ML estimates (not simulated directly).

When melt-quenched amorphous As–Te–Se–S (7 at.% As, 51 at.% Te, 9 at.% Se and 33 at.% S) is calculated with ML-r²SCAN+D3 (remark: a learned potential made the glass), the formation energy per atom is 0.07 eV per atom. We ran ML-r2SCAN on melt-quenched amorphous MgLaSiON (16.5 at.% Mg, 15.6 at.% La, 12.5 at.% Si, 37.2 at.% O and 18.3 at.% N) (remark: a learned potential made the glass) and found that its formation energy per atom is -2.51 eV per atom. When melt-quenched amorphous silicon lanthanum titanium oxide (La/(Si+La+Ti) = 0.13, Ti/(Si+La+Ti) = 0.03) is calculated with ML-r2SCAN (remark: a learned potential made the glass), the formation energy per atom is -3.03 eV per atom. We ran ML-r2SCAN on melt-quenched amorphous YSiTiON (18.7 at.% Y, 16 at.% Si, 3.4 at.% Ti, 51.3 at.% O and 10.5 at.% N) (remark: a learned potential made the glass) and found that its formation energy per atom is -3.04 eV per atom.